| crystal | symmetry | system | functional | remark | result |
|---|---|---|---|---|---|
| Na2GeS3 | P-1 | temperature: 300 | ML-r²SCAN+rVV10 | - | average LTC at 300 K excluding isotope scattering, from r2SCAN Boltzmann transport calculations 0.96 W/(m·K) |
| monoclinic Cu2HgSnTeS3 | P21/c | temperature: 300 | ML-r²SCAN | - | average LTC at 300 K excluding isotope scattering, from r2SCAN Boltzmann transport calculations 1.07 W/(m·K) |
| Hf3MgC | Cmcm | (130) surface | an ML model of the study of adsorption in HSE06 (starting from r²SCAN's structures) | - | energy of adsorption of OH from the Heyd–Scuseria–Ernzerhof (HSE06) functional -2.46 eV |
| In0.1875Al0.1875Ga0.625As/GaAs0.8125P0.1875 on GaAs(110) | - | - | ML-HSE06 with spin–orbit coupling | this method failed a lab check | valence-band offset (In0.1875Al0.1875Ga0.625As minus GaAs0.8125P0.1875) 0.06 eV |